Learned estimates of DFT results for materials that may not exist (not calculations):

At the ML-r²SCAN level, Ga2CrB2 [P42] shows a plasma energy of 1.88 eV.
According to ML-r²SCAN, from the Fermi surface, La3SiSnGe2Pt2 [P213, no. 198] has an average plasma frequency of 1.85 eV.
According to ML-r²SCAN, YbNiC2 [Amm2, no. 38] has a plasma energy of 2.09 eV.
At the ML-r²SCAN level, Hf2W2C3 [C2/m, no. 12] shows a plasma energy of 4.24 eV.
According to ML-r²SCAN, LaYIn2 [Fm-3m, no. 225] has a plasma energy of 3.62 eV.
According to ML-r²SCAN, Sc6AsO12 [R-3, no. 148] has a plasma energy of 0.90 eV.
According to ML-r²SCAN, La2RuZn [P21/m, no. 11] has a plasma energy of 3.06 eV.
According to ML-r²SCAN, PrFe2GeC [Cmcm, no. 63] has a plasma energy of 1.76 eV.
According to an ML model of the bands' velocities (r²SCAN, with PBEsol's spin-orbit correction), MnPtGa [P63/mmc] has a r2SCAN plasma frequency of 6.10 eV.
At the ML-r²SCAN level, ErRh3Ga2 [P6/mmm, no. 191] shows a plasma energy of 5.23 eV.
At the ML-r²SCAN level, Zr3MgHf [P21/m, no. 11] shows a plasma energy of 2.39 eV.
At the ML-r²SCAN level, CaIrZnIn [C2/m, no. 12] shows a plasma energy of 4.06 eV.
According to ML-r²SCAN, Ir2MnGa [P4/mmm] has a plasma energy of 3.89 eV.
According to ML-r²SCAN, Ti8FeAu3 [P4/mmm, no. 123] has a plasma energy of 3.31 eV.
According to ML-r²SCAN, NdNi2Al5 [Immm] has a plasma energy of 4.96 eV.
At the ML-r²SCAN+U+rVV10 level, Sr2MnO3Br [P4/nmm, no. 129] shows a plasma energy of 1.08 eV.